Machine-learning estimates, not calculations

According to surrogate HSE06, the niobium-tungsten pair (Nb_{Ga}–W_{Ga}) in monoclinic gallium oxide has an E_b for Nb_{Ga} (q = 0) + W_{Ga} (q = 0) ⇌ (Nb_{Ga}–W_{Ga}) (q = 0) (positive = bound) of 0.16 eV.

At the surrogate HSE06 level, the chromium-oxygen pair (Cr_{Ge}–O_{i}) in germanium shows an E_b for Cr_{Ge} (q = 0) + O_{i} (q = 0) ⇌ (Cr_{Ge}–O_{i}) (q = 0) (positive = bound) of 0.38 eV.

According to estimated HSE06, Be on Hf's site next to Be on Hf's site in HfO2 in Pca21 has an E_b for neutral pair from neutral constituents (positive = bound) of 2.23 eV.

At the estimated HSE06 level, the tellurium-carbon pair (Te_{O}–C_{i}) in sinoite (disilicon dinitride oxide) shows an E_b for Te_{O} (q = 0) + C_{i} (q = 0) ⇌ (Te_{O}–C_{i}) (q = 0) (positive = bound) of 1.03 eV.

At the ML-HSE06 level, the niobium-vacancy pair (Nb_{Zn}–V_{Zn}) in cubic zinc sulfide (remark: shallow levels aren't counted) shows a (1+/1−) defect level above the top of the valence band of 0.58 eV.

At the ML-HSE06 level, the arsenic-oxygen pair (As_{C}–O_{C}) in 4H-silicon carbide (remark: shallow levels aren't counted) shows a (3+/1+) defect level above the top of the valence band of 1.31 eV.

At the estimated HSE06 level, Ge on B's site next to a vacancy of B in h-BN in P63/mmc shows an E_b for Ge_{B} (q = +1) + V_{B} (q = -1) ⇌ (Ge_{B}–V_{B}) (q = 0) (positive = bound) of 2.5 eV.

At the ML-predicted r²SCAN level, Ca migration by the interstitial mechanism in HfZrO4 in Pc (ordered ferroelectric, charge +2) shows a migration barrier of 2.11 eV.

At the ML-HSE06 level, the titanium-hydrogen pair (Ti_{Ga}–H_{i}) in gallium antimonide shows an E_b for Ti_{Ga} (q = +1) + H_{i} (q = -1) ⇌ (Ti_{Ga}–H_{i}) (q = 0) (positive = bound) of 0.76 eV.

At the ML-predicted HSE06 level, the iron-sodium pair (Fe_{Al}–Na_{Al}) in sapphire (alumina) (remark: shallow levels aren't counted) shows a (1+/0) defect level above the top of the valence band of 0.71 eV.

At the ML-r²SCAN level, yttrium hopping between interstitial positions in zirconia in P21/c (monoclinic, +3 charge state) shows a migration barrier of 2.17 eV.

According to ML-predicted r²SCAN, molybdenum hopping between interstitial positions in boron arsenide in F-43m (zinc-blende, +4 charge state) has a migration barrier of 2.75 eV.